Crystal, Symmetry, Functional, Energy spacing of the two uppermost valence bands [eV]
Ca12Al12As2O35, P31c, ML-r2SCAN meta-GGA, 0.002
Rb5ScZnAu6Se3S5, P1, ML-r²SCAN+rVV10, 0.127